# Surrogate-model predictions for known or invented materials (not calculations)

ML-DFT (r2SCAN) run on V2CAs MAX phase, neutral vanadium vacancy defect, V-rich limit finished: defect formation energy = 2.94 eV
ML-r²SCAN+rVV10 run on Bi3SbSe6 (P21/m), neutral Se vacancy, Se-rich finished: defect formation energy = 1.49 eV
ML-DFT (r2SCAN) run on Sc2BiS (Aea2), neutral Bi vacancy, Bi-rich finished: defect formation energy = 2.37 eV
ML-DFT (r2SCAN) run on K7Nb8O24 (R3m), neutral O vacancy, O-rich finished: defect formation energy = -0.26 eV
ML-DFT (r2SCAN) run on K3PbHF8 (C2/c), neutral H vacancy defect, H-rich limit finished: defect formation energy = 4.74 eV
ML-r²SCAN+rVV10 run on ordered InP0.5As0.5 (I-42d), neutral In vacancy defect, In-rich limit finished: defect formation energy = 4.02 eV
ML-DFT (r2SCAN) run on VLu3O7 (C2/m), neutral O vacancy defect, O-rich limit finished: defect formation energy = 4.15 eV
ML-r²SCAN+rVV10 run on Ir2Pd2S5 (R-3m), neutral S vacancy defect, S-rich limit finished: defect formation energy = 2.51 eV
ML-DFT (r2SCAN) run on Al6ZnCu6 (Cmme), neutral Cu vacancy defect, Cu-rich limit finished: defect formation energy = 0.31 eV
ML-r²SCAN+U run on beta-UNa2O4 (Pbca), neutral O vacancy defect, O-rich limit finished: defect formation energy = 4.23 eV
ML-DFT (r2SCAN) run on CdB2O4 (I-42d), neutral O vacancy defect, O-rich limit finished: defect formation energy = 5.28 eV
ML-DFT (r2SCAN) run on SrAl2 (P63/mmc), neutral Sr vacancy, Sr-rich finished: defect formation energy = 1.81 eV